Within ML-hybrid DFT (HSE06), NiO₈PoTa₂ (P2, No. 3) (remark: without LO-TO splitting) is found to have a top zone-centre optical mode of 859 cm-1.

Within ML-r²SCAN with HSE06 band edges, VPt3 on β-Ga2O3(001) (remark: this method failed a lab check) is found to have a Schottky barrier Φ_n of 0.49 eV.

Within an ML model of a dielectric-dependent hybrid+SOC, KTaO3/Ca0.5Pb0.5Sn0.75Ge0.25O3 on PbHf0.75Sn0.25O3(001) (remark: this method failed a lab check) is found to have an E_v(first layer) - E_v(second layer) of -0.48 eV.

Within ML-r²SCAN+rVV10, As₂GaInP₂Se₂ (F4̄3m, No. 216) is found to have a rigidity modulus of 20.3 GPa.

Within ML-DFT (r2SCAN), Fe₄Pt₁₅Sn (P4/mmm, No. 123) is found to have a ΔH_f of -0.30 eV per atom.

Within ML-r²SCAN+rVV10 with HSE06 band edges, R-3m KLaO2(10-14) on Fd-3m ZnGa2O4(110), fit 2 is found to have an E_v(film) - E_v(substrate) of 1.80 eV.

amorphous Se64Zr19Sn17 oxide was studied in ML-r²SCAN+rVV10 (remark: a learned potential made the glass), where its mass density equals 4.59 g cm⁻³.

Within ML-hybrid DFT (HSE06), PS₄Sm (I4₁/acd, No. 142) is found to have a clamped-ion dielectric permittivity ε(∞) of 5.19.

Within ML-r²SCAN+rVV10, ScB₂(101̄1) covered by Na₃OCl(110) (remark: this method failed a lab check) is found to have an interface separation energy of 0.77 J m⁻².

Within ML-r²SCAN+rVV10 with HSE06 band edges, I4/mmm HfH2(101) on Pnma Sr3GeO(010) (remark: this method failed a lab check) is found to have a Schottky barrier Φ_n of 0.71 eV.

Within ML-r²SCAN+rVV10, melt-quenched amorphous (La₂O₃)₀.₅₈₇(SiO₂)₀.₂₃₈(HfO₂)₀.₁₇₅ (remark: a learned potential made the glass) is found to have an elastic modulus (E) of 84 GPa.

Within ML-r²SCAN+rVV10, melt-quenched amorphous (Al₂O₃)₀.₃₄₉(HfO₂)₀.₆₃(Ta₂O₅)₀.₀₂₁ (remark: a learned potential made the glass) is found to have a per-atom formation energy of -3.47 eV per atom.